To the reader: each result here is what a machine-learned model estimates the named functional would give, not a calculation or measurement. Some random noise has been added.

In the case of hafnium at an interstitial site trapped by a monovacancy with two P substituted in its first shell in Si (silicon), the trap binding energy (last interstitial only, all species neutral, positive if trapped) from ML-predicted HSE06 is 3.26 eV.
ML-predicted r²SCAN | an interstitial aluminum atom at the interface between a-Y0.8Sr0.2O1.4 and Si(001) (remark: an idealized interface; a learned potential made the glass) | segregation energy | about -1.7 eV
ML-predicted r2SCAN+rVV10 puts the work of adhesion (energy per area to part the interface into relaxed surfaces, leaving the impurity where the energy is lower) for the interface between Ni(111) and Hf-terminated orthorhombic perovskite-structured SrHfO3(101) containing a sheet density of 8.3e14 fluorine atoms per cm² (remark: this method failed a lab check: a work of adhesion's change between two substrates) at 1.18 J m⁻².
Estimated complex binding energy for neutral defects (positive means attraction) for a vacancy of Si next to Cu on Si's site in α-quartz SiO2 (P3221) (ML-predicted HSE06): about 2.5 eV.
Within the ML-predicted HSE06 approximation, the pair binding energy (positive means attraction) for neutral defects for a vacancy of Zn next to interstitial Mn in InGaZnO4 (P2/m, an ordered alloy) takes the value 7.5 eV.
This section concerns vanadium on Si's site next to interstitial vanadium in diamond cubic Si (Fd-3m), whose binding energy (positive if they attract) (between neutral defects) in ML-predicted HSE06 is 2.3 eV.
